In place of calculations or measurements, all entries below give a machine-learned model's estimate of what the named method would yield. Some random noise has been added.

Modelling a layer of Pd(001) on a substrate of C-ended WC(0001) (tungsten carbide structure) with 9.1e14 Cl atoms per square centimetre sandwiched between them (remark: not checked against measurements) with surrogate r2SCAN, one finds that the work of separation is about 0.32 J/m^2.
For reference, the surrogate r2SCAN relaxed film-substrate work of separation for Na(110) on Sc2O3(110) (bixbyite structure) with an amount of O equivalent to 1/3 ML trapped beneath the film (remark: not checked against measurements) is 0.7 J/m^2.
Going by surrogate r2SCAN, the work of separation (relaxed, with the impurity staying on whichever surface gives the lower energy) for Ta(110) in contact with HfO2(001) (tetragonal zirconia structure) across an interface containing an amount of P equivalent to 0.50 ML (remark: not checked against measurements) should be about 0.1 J/m^2.
Evaluating the relaxed separation work for NiAl(110) on N-ended TaN(10-12) (tungsten carbide structure) with F at 1/3 monolayer coverage trapped beneath the film (remark: this method has passed no lab check, and failed one on pairs that react) with surrogate r2SCAN+rVV10 gives 0.8 J/m^2.
As for V(110) deposited over 5.1 atoms/nm² of F on Zr-ended Zr2SnC(0001) (211 MAX structure) (remark: not checked against measurements), the relaxed work of separation (impurity left on the energetically preferred surface) with surrogate r2SCAN comes out at 1.9 J/m^2.
In surrogate r2SCAN, the relaxed film-substrate work of separation associated with the Cu(111)/MoO2(010) (tugarinovite structure) interface with B at a dose of 6.2e14 cm^-2 (remark: not checked against measurements) is about 1.2 J/m^2.
The surrogate r2SCAN+rVV10 functional places the impurity-modified work of separation for an overlayer of Nb(110) on HfO2(210) (polar orthorhombic hafnia structure) with an amount of O equivalent to 0.93 ML at the buried interface (remark: this method failed a lab check: a work of adhesion's change between two substrates) at about 1.4 J/m^2.
For Re(0001)/AlN(11-20) (wurtzite structure) with S at 3.7 atoms per nm² between film and substrate (remark: not checked against measurements), we find the surrogate r2SCAN interfacial work of separation to be about 0.2 J/m^2.
Property: relaxed work of separation (cost per unit area of detaching the film, with the impurity on the more favourable face); system: PdCoO2(01-12) (delafossite structure) coated with Ni(001), with S impurities at 1.3e15 cm⁻² at the boundary (remark: this method has passed no lab check, and failed one on pairs that react); surrogate r2SCAN+rVV10 value: 1.0 J/m^2.
For the interfacial work of separation for Sn(100) in contact with TiSi2(010) (C54 structure) across an interface containing 10.7 Zr atoms per square nanometre (remark: not checked against measurements), the surrogate r2SCAN value is 2.6 J/m^2.
Turning to Mo(110) on B-ended TiB2(0001) (aluminium diboride structure) with S at a coverage of 3/4 ML where the two meet (remark: this method has passed no lab check, and failed one on pairs that react), the surrogate r2SCAN+rVV10 separation energy per unit area (after relaxation, impurity kept on the side that minimizes the energy) amounts to 0.7 J/m^2.
We report the surrogate r2SCAN+rVV10 relaxed work of adhesion for In(101) bonded to TaN(110) (rock salt structure) with 4.6 atoms of Mn per square nanometre in between (remark: this method has passed no lab check, and failed one on pairs that react) as 2.60 J/m^2.
Using surrogate r2SCAN+rVV10, we find that the work of separation for Ca(001)/ReB2(11-20) (rhenium diboride structure) with a sheet density of 8.9e14 B atoms per cm² between film and substrate (remark: this method has passed no lab check, and failed one on pairs that react) is 3.4 J/m^2.
Note that the surrogate r2SCAN relaxed interfacial work of separation for the Ni(111)/RuO2(100) (rutile structure) stack with an amount of N equivalent to 0.09 ML between the layers (remark: not checked against measurements) is 2.01 J/m^2.
For the impurity-modified work of separation for Tl(0001) bonded to Si2N2O(110) (sinoite structure) with 5.9 atoms/nm² of H in between (remark: this method failed its lab check), the surrogate r2SCAN+rVV10 value is 0.7 J/m^2.
